# Values estimated by a neural network for known or invented materials (not first-principles results)

[ML-r2SCAN+rVV10 with HSE06 band edges] PdAs2(110) contact on GaAsO4(01-12) (remark: this method failed a lab check): electron barrier = 1.44 eV
[ML-r2SCAN+rVV10 with HSE06 band edges] TiN(100) contact on GaSb(111)B, lattice match 3 (remark: this method failed a lab check): electron barrier = 0.61 eV
[ML-r2SCAN+rVV10 with HSE06 band edges] P42/mnm IrO2(110) on R-3m B(10-11) (remark: this method failed a lab check): electron barrier = 1.79 eV
[ML-r2SCAN+rVV10 with HSE06 band edges] HfB2(11-20) contact on AlN(0001)A, lattice match 2 (remark: this method failed a lab check): electron barrier = 2.62 eV
[ML-r2SCAN+rVV10 with HSE06 band edges] ErSb(100) contact on KH(110) (remark: this method failed a lab check; 4f levels left out): electron barrier = 0.95 eV
[ML-r2SCAN+rVV10 with HSE06 band edges] YGe(001) contact on ScAl3N4(010) [wurtzite (11-20)] (remark: this method failed a lab check): electron barrier = 2.00 eV
[ML-r2SCAN+rVV10 with HSE06 band edges] ZrSi2(010) contact on ThO2(111) (remark: this method failed a lab check): electron barrier = 1.61 eV
[ML-r2SCAN+rVV10 with HSE06 band edges] Er(10-11) contact on Lu2SiO5(11-1) (remark: this method failed a lab check; 4f levels left out): electron barrier = 1.24 eV
[ML-r2SCAN+rVV10 with HSE06 band edges] PdTe2(0001) contact on CaH(110) [F-43m] (remark: this method failed a lab check): electron barrier = 1.14 eV
[ML-r2SCAN+rVV10 with HSE06 band edges] Ti(0001) contact on CaGa2As2(11-20) (remark: this method failed a lab check): electron barrier = 0.62 eV
[ML-r2SCAN+rVV10 with HSE06 band edges] ScSb(100) contact on SiC2N4(100) (remark: this method failed a lab check): electron barrier = 2.89 eV
[ML-r2SCAN+rVV10 with HSE06 band edges] TiAlN2(001) [rock salt (100)] contact on ZnGa2O4(100) (remark: this method failed a lab check): electron barrier = 0.52 eV